# Estimates from a network trained on simulations for known or invented materials (not simulated directly)

Within ML-r2SCAN+rVV10, a-Ga₀.₅₃Ge₀.₃₇Al₀.₁O₁.₆₉ (remark: a learned potential made the glass) is found to have a ΔE_form of -2.0 eV per atom.
Pd₀.₄₄Co₀.₃₆Nb₀.₂ metallic glass was studied in ML-r²SCAN (remark: a learned potential made the glass), where its ΔE_form equals 0.0 eV per atom.
Within ML-r2SCAN+rVV10, a-Hf₀.₆₉Ti₀.₁₇Mg₀.₁₄O₁.₈₆ (remark: a learned potential made the glass) is found to have a ΔE_form of -3.6 eV per atom.
a-Al₀.₆₅Ti₀.₃₅O₁.₆₈ was studied in ML-r2SCAN+rVV10 (remark: a learned potential made the glass), where its ΔE_form equals -3.3 eV per atom.
a-Al₀.₈₁B₀.₁₉Ox was studied in ML-r2SCAN+rVV10 (remark: a learned potential made the glass), where its ΔE_form equals -3.1 eV per atom.
amorphous aluminum lanthanum scandium oxynitride (La/(Al+La+Sc) = 0.24, Sc/(Al+La+Sc) = 0.21, N/(N+O) = 0.5) was studied in ML-r2SCAN+rVV10 (remark: a learned potential made the glass), where its ΔE_form equals -2.4 eV per atom.
Within ML-r2SCAN+rVV10, amorphous Ti27Te66Si7 (remark: a learned potential made the glass) is found to have a ΔE_form of -0.4 eV per atom.
Within ML-r²SCAN, Fe₀.₇₇Si₀.₁₂Cr₀.₁₁ metallic glass (remark: a learned potential made the glass) is found to have a ΔE_form of 0.1 eV per atom.
amorphous Hf87Ti13 oxynitride with 23% N was studied in ML-r2SCAN+rVV10 (remark: a learned potential made the glass), where its ΔE_form equals -3.2 eV per atom.
Co₀.₃₇Fe₀.₃₁B₀.₁₉Si₀.₁₃ metallic glass was studied in ML-r²SCAN (remark: a learned potential made the glass), where its ΔE_form equals -0.1 eV per atom.
Within ML-r2SCAN+rVV10, a-Te₀.₆₇Ti₀.₂₃La₀.₁O₁.₉₅ (remark: a learned potential made the glass) is found to have a ΔE_form of -1.8 eV per atom.
amorphous hafnium silicon oxynitride (Si/(Hf+Si) = 0.39, N/(N+O) = 0.41) was studied in ML-r2SCAN+rVV10 (remark: a learned potential made the glass), where its ΔE_form equals -2.6 eV per atom.
Within ML-r2SCAN+rVV10, amorphous In59Zr21Mg20 oxide (remark: a learned potential made the glass) is found to have a ΔE_form of -2.4 eV per atom.
Within ML-r2SCAN+rVV10, a-La₀.₅₆Te₀.₃₂Y₀.₁₂O₁.₆₆ (remark: a learned potential made the glass) is found to have a ΔE_form of -2.9 eV per atom.
amorphous Al52Hf29Bi19 oxide was studied in ML-r2SCAN+rVV10 (remark: a learned potential made the glass), where its ΔE_form equals -3.0 eV per atom.
amorphous Ge19Sb37Se44 was studied in ML-r2SCAN+rVV10 (remark: a learned potential made the glass), where its ΔE_form equals -0.1 eV per atom.